Estimates for ideal, clean interfaces

Crystal	Theory	Remark	W_sep [J m⁻²]
tetragonal MnGa(001) covered by orthorhombic CaAg(111)	ML-predicted r2SCAN+rVV10	-	2.12
tetragonal AgGaS2(101) covered by orthorhombic PtGe2(110)	ML-predicted r2SCAN+rVV10	this method failed a lab check: work of separation	0.9
orthorhombic SrCaSi(001) covered by hexagonal AuSn(10-11)	ML-predicted r2SCAN+rVV10	this method failed a lab check: work of separation	1.8
trigonal SrMg2As2(0001) covered by orthorhombic Co2Si(101)	ML-predicted r2SCAN+rVV10	this method failed a lab check: work of separation	1.95